SrZnSn₂ (P4/nmm, tetragonal)
functional: ML-DFT (r2SCAN)
unscreened Drude plasma energy: 4.96 eV